{"formula": "Zn-Al-Te-O glass (cation ratio Zn:Al:Te = 59:21:20)", "xc": "ML-r²SCAN+rVV10", "remark": "a learned potential made the glass", "formation energy per atom [eV per atom]": -1.91}
{"formula": "Si₂₀.₁Hf₁₆.₅O₄₃.₇N₁₉.₇ glass", "xc": "ML-r²SCAN+rVV10", "remark": "a learned potential made the glass", "formation energy per atom [eV per atom]": -2.62}
{"formula": "germanium-tellurium-selenium glass (22 at.% Ge, 17 at.% Te and 61 at.% Se)", "xc": "ML-r²SCAN+rVV10", "remark": "a learned potential made the glass", "formation energy per atom [eV per atom]": -0.11}
{"formula": "amorphous Ta53Bi30Ti17 oxide", "xc": "ML-r²SCAN+rVV10", "remark": "a learned potential made the glass", "formation energy per atom [eV per atom]": -2.69}
{"formula": "zirconium-tellurium-selenium glass (23 at.% Zr, 7 at.% Te and 70 at.% Se)", "xc": "ML-r²SCAN+rVV10", "remark": "a learned potential made the glass", "formation energy per atom [eV per atom]": -0.79}
{"formula": "Zr-Mg-O glass (cation ratio Zr:Mg = 72:28)", "xc": "ML-r²SCAN+rVV10", "remark": "a learned potential made the glass", "formation energy per atom [eV per atom]": -3.51}
{"formula": "Zr-Zn-O glass (cation ratio Zr:Zn = 59:41)", "xc": "ML-r²SCAN+rVV10", "remark": "a learned potential made the glass", "formation energy per atom [eV per atom]": -3.00}
{"formula": "amorphous Hf92Mg4Al4 oxynitride with 40% N", "xc": "ML-r²SCAN+rVV10", "remark": "a learned potential made the glass", "formation energy per atom [eV per atom]": -2.86}
{"formula": "non-crystalline tungsten-palladium (58 at.% W and 42 at.% Pd)", "xc": "ML-r²SCAN", "remark": "a learned potential made the glass", "formation energy per atom [eV per atom]": 0.31}
{"formula": "P-doped TiO₂ glass (16 cation % P)", "xc": "ML-r²SCAN+rVV10", "remark": "a learned potential made the glass", "formation energy per atom [eV per atom]": -3.14}
{"formula": "amorphous Mg61Sn17Ga15Zn7 oxide", "xc": "ML-r²SCAN+rVV10", "remark": "a learned potential made the glass", "formation energy per atom [eV per atom]": -2.40}
{"formula": "boron-carbon-nitrogen glass (16 at.% B, 69 at.% C and 15 at.% N, density 2.510 g/cm³)", "xc": "ML-r²SCAN+rVV10", "remark": "a learned potential made the glass", "formation energy per atom [eV per atom]": 0.20}
{"formula": "amorphous Nb83Pb11Ti6 oxide", "xc": "ML-r²SCAN+rVV10", "remark": "a learned potential made the glass", "formation energy per atom [eV per atom]": -2.77}
{"formula": "Al₂₉.₈Ge₁₁.₆O₄₀.₅N₁₈.₂ glass", "xc": "ML-r²SCAN+rVV10", "remark": "a learned potential made the glass", "formation energy per atom [eV per atom]": -2.20}
{"formula": "Si-Al-Hf-O glass (cation ratio Si:Al:Hf = 55:26:19)", "xc": "ML-r²SCAN+rVV10", "remark": "a learned potential made the glass", "formation energy per atom [eV per atom]": -3.14}
{"formula": "amorphous Bi66Al23Ta11 oxide", "xc": "ML-r²SCAN+rVV10", "remark": "a learned potential made the glass", "formation energy per atom [eV per atom]": -1.98}